Ga(010)–PbF2(110) (fluorite structure) interface by ML-r²SCAN+rVV10 with HSE06 band edges -> n-type barrier height 2.18 eV
Ir(001)–In2O3(0001) (corundum structure) interface by ML-r²SCAN+rVV10 with HSE06 band edges -> n-type barrier height -0.13 eV
Au(001)–Y2Si2O7(110) (thortveitite structure) interface by ML-r²SCAN+rVV10 with HSE06 band edges -> n-type barrier height 3.23 eV
Rh(001)–InTaO4(010) (wolframite structure) interface by ML-r²SCAN+rVV10 with HSE06 band edges -> n-type barrier height 2.00 eV
Mo(110)–ZrO2-terminated BaZrO3(001) (cubic perovskite structure) interface by ML-r²SCAN+rVV10 with HSE06 band edges -> n-type barrier height 1.10 eV
Al(001)–SnO2-terminated BaSnO3(001) (cubic perovskite structure) interface by ML-r²SCAN+rVV10 with HSE06 band edges -> n-type barrier height -0.59 eV
Pt3Sn(111) on Hf-ended SrHfO3(101) (orthorhombic perovskite structure) by ML-r²SCAN+rVV10 with HSE06 band edges -> n-type barrier height 3.24 eV
Au(001)–Ta3N5(110) (pseudobrookite structure) interface by ML-r²SCAN+rVV10 with HSE06 band edges -> n-type barrier height 0.60 eV
Ru(0001)–ThO2(110) (fluorite structure) interface by ML-r²SCAN+rVV10 with HSE06 band edges -> n-type barrier height 3.11 eV
Ag(001)–YAlO3(001) (orthorhombic perovskite structure) interface by ML-r²SCAN+rVV10 with HSE06 band edges -> n-type barrier height 3.55 eV
Mg(0001) on InTaO4(010) (wolframite structure) by ML-r²SCAN+rVV10 with HSE06 band edges -> n-type barrier height 1.08 eV
Ni(001)–V2O5(001) (shcherbinaite structure) interface by ML-r²SCAN+rVV10 with HSE06 band edges -> n-type barrier height 0.47 eV